Estimates for ideal, clean interfaces

trigonal SrMg2Bi2 (0001) grown on tetragonal AgLaOS (102); ML-r2SCAN+rVV10; work of separation per unit area 1 J/m2
CuZn (110)/W-ended WC (0001) (tungsten carbide structure) interface; ML-r2SCAN+rVV10 (remark: this method has passed no lab check, and failed one on pairs that react); interface separation energy 3.9 J/m2
rhombohedral Sb2Te3 (0001) grown on orthorhombic KCuO2 (110); ML-r2SCAN+rVV10; work of separation per unit area 0.2 J/m2
cubic Pt (100) grown on orthorhombic Ag2SeO4 (111); ML-r2SCAN+rVV10 (remark: this method failed a lab check: work of separation); work of separation per unit area 1.3 J/m2
cubic Cu (110) grown on monoclinic InTaO4 (010); ML-r2SCAN+rVV10 (remark: this method failed a lab check: work of separation); work of separation per unit area 1.4 J/m2
cubic ZrRu (111) grown on orthorhombic InS (010); ML-r2SCAN+rVV10 (remark: this method failed a lab check: work of separation); work of separation per unit area 3.2 J/m2
Fm-3m Cu(111) on P-4m2 InGaSb2(112) [zincblende (110)]; ML-r2SCAN+rVV10 (remark: this method failed a lab check: work of separation); work of separation per unit area 1.6 J/m2
tetragonal Ta2Si (101) grown on monoclinic ScNbO4 (010); ML-r2SCAN+rVV10 (remark: this method failed a lab check: work of separation); work of separation per unit area 1.4 J/m2
tetragonal Ba2Nb5O9 (001) grown on orthorhombic HfSi2 (010); ML-r2SCAN+rVV10; work of separation per unit area 1.9 J/m2
hexagonal Ti5Si3 (10-11) grown on hexagonal Ti3Se4 (11-20); ML-r2SCAN+rVV10; work of separation per unit area 2.1 J/m2
Ama2 Sr2SnS4(010) on Fm-3m Na2Te(110); ML-r2SCAN+rVV10; work of separation per unit area 0.6 J/m2
monoclinic ZrSe3 (001) grown on orthorhombic SiS2 (010); ML-r2SCAN+rVV10; work of separation per unit area 0.2 J/m2
Os (0001)/HfO2 (100) (polar orthorhombic hafnia structure) interface; ML-r2SCAN+rVV10 (remark: this method failed a lab check: a work of adhesion's change between two substrates); interface separation energy 1.7 J/m2
cubic LaMg2 (100) grown on tetragonal Cu2ZnGeTe4 (001); ML-r2SCAN+rVV10 (remark: this method failed a lab check: work of separation); work of separation per unit area 2.6 J/m2
P6/mmm HfB2(0001) on P63/mmc Ta3AlC2(0001); ML-r2SCAN+rVV10; work of separation per unit area 7.8 J/m2
Rh (111)/Ti-ended Ti2AlC (0001) (211 MAX structure) interface; ML-r2SCAN+rVV10 (remark: this method has passed no lab check, and failed one on pairs that react); interface separation energy 6.1 J/m2